Crystal & Symmetry & Case & Method & Result \\
\hline
Nb$_2$H (0001) & P$\bar{3}$1m, No. 162 & - & an ML model of the study of adsorption in HSE06 (starting from r2SCAN+rVV10's structures) & hybrid-DFT (HSE06) adsorption energy for *S -3.34 eV \\
NdVPdRh (112) & P4/nmm, No. 129 & - & an ML model of the study of adsorption in HSE06+D4 (starting from r2SCAN's structures) & ΔE$_{ads}$ of N (HSE06-D4) -2.02 eV \\
WAs (101) & Pnma, No. 62 & - & ML-RPBE & C adsorption energy (RPBE) 2.37 eV \\
Co$_2$FeZn (111) & Fm$\bar{3}$m, No. 225 & - & ML-r2SCAN & meta-GGA (r2SCAN) adsorption energy for *H -0.70 eV \\
HgCo$_2$O$_4$ (012) & Pnma, No. 62 & - & ML-BEEF-vdW, on RPBE's structures & E$_{ads}$ of N$_2$ (BEEF-vdW) 1.44 eV \\
Li6Mn2Cr4Se9S3 & P21/c & (100) surface & ML-BEEF-vdW, on RPBE's structures & BEEF-vdW hydrogen adsorption energy E$_{ads}$ 0.07 eV \\
Nb$_2$Pt$_3$Ga (0001) & P6$_3$/mmc, No. 194 & - & ML-r2SCAN & meta-GGA (r2SCAN) adsorption energy for *F -1.24 eV \\
Li$_5$AlCo$_3$Ge$_3$O$_{12}$ (010) & Pc, No. 7 & - & ML-BEEF-vdW, on RPBE's structures & BEEF-vdW carbon adsorption energy E$_{ads}$ 4.16 eV \\
C$_6$H$_{20}$Cl$_2$N$_4$O$_4$S (111) & C2/c, No. 15 & - & ML-RPBE & N adsorption energy (RPBE) 2.47 eV \\
BaLaRh (01$\bar{1}$8) & R$\bar{3}$m, No. 166 & - & ML-RPBE & H adsorption energy (RPBE) -0.46 eV \\
Zr$_5$InPb$_3$ (10$\bar{1}$1) & P6$_3$/mcm, No. 193 & - & ML-RPBE & S adsorption energy (RPBE) -2.99 eV \\
ScPt$_5$Ge (001) & P4/mmm, No. 123 & - & ML-r2SCAN & meta-GGA (r2SCAN) adsorption energy for *H -0.57 eV \\